formula & space group & theory & reflectance (450 nm) [%] \\
\hline
Zr₃TiMn₃NiRu₄ & R3m & ML-DFT (r2SCAN) & 53.0 \\
Zr₄ZnGeC₂ & P4/mmm & ML-DFT (r2SCAN) & 44.6 \\
YZr₄N₄ & I4/m & ML-r2SCAN+rVV10 & 58.5 \\
SrRh6Si2 & P4/mmm & ML-DFT (r2SCAN) & 58.9 \\
PbTaS2 & P-6m2 & ML-DFT (r2SCAN) & 37.4 \\
ScFe2Zn2 & Cmcm & ML-DFT (r2SCAN) & 51.7 \\
Mn7Ni5Al4 & P-43m & ML-DFT (r2SCAN) & 49.1 \\
TiPd₁₂In₃ & P4/mmm & ML-DFT (r2SCAN) & 60.7 \\
Zr₂Au₄Zn₃ & C2/m & ML-DFT (r2SCAN) & 49.7 \\
Mg₃PAu₂Zn₃ & P6̄2m & ML-DFT (r2SCAN) & 59.6 \\
Zn₁₅Ga & P6̄m2 & ML-DFT (r2SCAN) & 81.6 \\
YTiGe4 & Amm2 & ML-DFT (r2SCAN) & 52.1 \\
SrNiIrGe₂ & I4̄m2 & ML-DFT (r2SCAN) & 40.4 \\
YSc₃ & Pmmn & ML-DFT (r2SCAN) & 55.3 \\
ZrCr₈Mo₃ & P3m1 & ML-DFT (r2SCAN) & 61.7 \\
La₃Sc₂Rh₂ & C2/m & ML-DFT (r2SCAN) & 49.3 \\
Er₅ThCo₃Si₃Ge & P1 & ML-DFT (r2SCAN) & 46.9 \\
Nb₄As₃Se & Pbcm & ML-DFT (r2SCAN) & 45.5 \\
Hf₂NiAg₃ & P6̄m2 & ML-DFT (r2SCAN) & 51.4 \\
La₂MnFe₃Ge₄Ru₆ & P4mm & ML-DFT (r2SCAN) & 50.3 \\
YSc3Zn3InNi8Pd4 & P1 & ML-DFT (r2SCAN) & 51.9 \\
BaAuIn2Ga & I4mm & ML-DFT (r2SCAN) & 54.3 \\
Sr₂Pd₄ZnGe₃ & P4̄m2 & ML-DFT (r2SCAN) & 48.2 \\
YVSi₂ & P4/mmm & ML-DFT (r2SCAN) & 47.0 \\
CoNiGa₈ & P4/mmm & ML-DFT (r2SCAN) & 61.7 \\
Ir3Pt3Si2 & Pmmm & ML-DFT (r2SCAN) & 58.8 \\
Y₃N₂Cu & P3̄m1 & ML-DFT (r2SCAN) & 28.6 \\
ScRhC₂ & Cc & ML-DFT (r2SCAN) & 44.8 \\
BaN₂F & Pmmn & ML-DFT (r2SCAN) & 5.8 \\
Sm₅Mn₂Te₂ & Cmce & ML-r2SCAN+rVV10 & 39.1 \\
Zr₅InFe₃Ir₉ & P3m1 & ML-DFT (r2SCAN) & 53.7 \\
CaSiAu2In2 & P-3m1 & ML-DFT (r2SCAN) & 62.8 \\